crystal & space group & case & functional & remark & (0/−1) level relative to the valence band maximum [eV] \\
\hline
Ba$_2$BiTlTe$_5$ & Cmc2$_1$, orthorhombic & Bi-site vanadium & ML-r2SCAN+rVV10 with HSE06 band edges & further charges may be stable & 0.71 \\